Machine-learning estimates, not calculations

| Crystal | Theory | W$_{sep}$ [J m-2] |
|---|---|---|
| Im-3m V(100) on P63/mmc CrSb(10-10) | surrogate r2SCAN+rVV10 | 3.02 |